Estimates for ideal, clean interfaces

ML-r²SCAN+rVV10 predicts that tetragonal In (001) grown on tetragonal Dy$_{2}$O$_{2}$Te (101) (remark: this method failed a lab check: work of separation) has an ideal work of separation (W$_{sep}$) of 0.76 J/m². ML-r²SCAN+rVV10 predicts that RuAl (110)/Zr-terminated 211 MAX-structured Zr$_{2}$SnC (0001) (remark: this method has passed no lab check, and failed one on pairs that react) has a separation work of 4.54 J/m². ML-r²SCAN+rVV10 predicts that cubic YNi$_{2}$ (111) grown on cubic PdCu$_{3}$ (111) has an ideal work of separation (W$_{sep}$) of 3.37 J/m². ML-r²SCAN+rVV10 predicts that trigonal TiTe$_{2}$ (0001) grown on orthorhombic ZnCl$_{2}$ (010) (remark: this method failed a lab check: work of separation) has an ideal work of separation (W$_{sep}$) of 0.21 J/m².